Task: estimate the ML-r2SCAN result for the (01-12) surface of SiO2 (R-3c).
Answer: ionization energy 7.83 eV

Q: What does ML-r2SCAN and HSE06 give for Li<sub>3</sub>La(CO<sub>3</sub>)<sub>3</sub> (Ama2)?
A: The static permittivity is 7.7.

Q: What does ML-r2SCAN give for the (111) surface of BaZnAs2 (Cmcm)?
A: The surface energy is 0.51 J/m2.

Task: estimate the ML-r2SCAN result for CrW on a ZrO<sub>2</sub> substrate (remark: a learned potential made the glass; this method failed a lab check).
Answer: effective work function 4.07 eV

Task: estimate the ML-r2SCAN+rVV10 result for Bi<sub>2</sub>InO<sub>2</sub>SeSCl (I4mm).
Answer: estimated band gap 0.89 eV

Task: estimate the ML-r2SCAN+rVV10 result for the K (110)/Nb-terminated NbB<sub>2</sub> (0001) interface (remark: this method failed a lab check).
Answer: work of separation 1.15 J/m²

Q: What does ML-r2SCAN+rVV10 give for the AsF<sub>5</sub> (11-24) surface (P6<sub>3</sub>/mmc)?
A: The ionization energy is 10.27 eV.

Q: What does ML-r2SCAN give for a neutral S monovacancy (V<sub>S</sub>) in AgGePS (R3m) (S-rich)?
A: The defect formation energy is 1.21 eV.

Task: estimate the ML-r2SCAN result for the Pt<sub>4</sub>Zn<sub>3</sub>Al<sub>2</sub> (1 1 2) surface (I4/mmm).
Answer: work function 4.66 eV

Task: estimate the ML-r2SCAN+rVV10 with HSE06 band edges result for Zn substituting for Ga (Zn<sub>Ga</sub>) in ordered Ga<sub>0.5</sub>Al<sub>0.5</sub>Sb (P-4m2) (in the growth that favours it most) (remark: further charges may be stable).
Answer: formation energy with Fermi level in mid gap -0.07 eV

Task: estimate the ML-r2SCAN with HSE06 band edges result for a H interstitial (H<sub>i</sub>) in hexagonal Dy<sub>2</sub>O<sub>3</sub> (in the growth that favours it most) (remark: further charges may be stable).
Answer: formation energy with Fermi level in mid gap 1.50 eV

Q: What does ML-r2SCAN give for Er<sub>2</sub>Ge<sub>4</sub>SO<sub>14</sub> (Cc) (remark: 4f levels left out)?
A: The estimated band gap is 4.24 eV.

Q: What does ML-r2SCAN give for In3Lu on amorphous HfSiO4 (remark: a learned potential made the glass; this method failed a lab check)?
A: The effective work function is 3.93 eV.

Q: What does ML-HSE06 give for Ga<sub>12</sub>Si<sub>4</sub>Te<sub>55</sub>Sb<sub>29</sub> glass (remark: a learned potential made the glass)?
A: The estimated gap without tail states is 1.39 eV.

Task: estimate the ML-r2SCAN result for amorphous La85B15 oxide (remark: a learned potential made the glass).
Answer: static dielectric constant 24.4

Task: estimate the ML-r2SCAN+rVV10 result for the Cmc2<sub>1</sub> K<sub>2</sub>Se<sub>3</sub> (110)/Pnnm RuAs<sub>2</sub> (001) interface (remark: this method failed a lab check).
Answer: work of separation 0.94 J/m²

Q: What does ML-r2SCAN with HSE06's shift give for 73.4HfO<sub>2</sub>-24.1Y<sub>2</sub>O<sub>3</sub>-2.5Al<sub>2</sub>O<sub>3</sub> glass (mol%) (remark: a learned potential made the glass; this method failed a lab check)?
A: The estimated Tauc gap is 5.51 eV.

Task: estimate the ML-r2SCAN+D3 result for Si<sub>21</sub>As<sub>7</sub>Se<sub>51</sub>Te<sub>21</sub> glass (remark: a learned potential made the glass).
Answer: formation energy -0.20 eV/atom

Q: What does ML-r2SCAN give for TbRb3F6 (I4/mmm)?
A: The energy of formation is -3.56 eV/atom.

Q: What does ML-HSE06 give for As<sub>21</sub>Te<sub>14</sub>Se<sub>65</sub> glass (remark: a learned potential made the glass)?
A: The estimated gap without tail states is 1.89 eV.

Task: estimate the ML-r2SCAN result for ordered Cd<sub>0.5</sub>Zn<sub>0.5</sub>F<sub>2</sub> (I4<sub>1</sub>/a).
Answer: electronic permittivity 2.55

Q: What does an ML model of a learned potential give for As<sub>35</sub>Sb<sub>10</sub>Se<sub>55</sub> glass?
A: The density is 4.47 g/cm³.

Task: estimate the ML-r2SCAN+rVV10 result for Cs<sub>3</sub>PbBi<sub>2</sub> (Ibam).
Answer: bulk modulus 12.3 GPa

Q: What does ML-r2SCAN+rVV10 give for the Cu (001)/rutile-structured SiO<sub>2</sub> (110) interface (remark: this method failed a lab check)?
A: The work of separation is 1.03 J/m².

Task: estimate the ML-r2SCAN+U result for Mg<sub>4</sub>Cu<sub>5</sub>Te<sub>3</sub>O<sub>18</sub> (C2/c).
Answer: mean electron mass 14.8 m_e

Task: estimate the ML-r2SCAN+U result for La16Ge11ReSe48 (R-3).
Answer: estimated band gap 0.94 eV

Q: What does ML-HSE06 give for the KGe<sub>2</sub>N<sub>3</sub> (1 1 0) surface (Cmc2<sub>1</sub>) (from the bulk band edges)?
A: The ionization energy is 4.31 eV.

Q: What does ML-r2SCAN give for PuNbIn2C2O2 (P3m1)?
A: The phonon-limited resistivity at 300 K is 68 μΩ cm.

Q: What does ML-r2SCAN+rVV10 with HSE06 band edges give for a F-43m BAs (110)/I4/mmm Ba<sub>2</sub>ZrS<sub>4</sub> (110) heterostructure?
A: The valence offset (film less substrate) is 1.37 eV.

Q: What does ML-r2SCAN+rVV10 give for the LuWC<sub>2</sub> (2 0 1) surface (Pnma)?
A: The work function is 3.76 eV.

Task: estimate the ML-r2SCAN result for an isolated Zn solute atom in Nb (P6<sub>3</sub>/mmc).
Answer: heat of solution from its element -0.11 eV

Q: What does ML-r2SCAN give for ScTaAg (P4/nmm)?
A: The energy of formation is -0.07 eV/atom.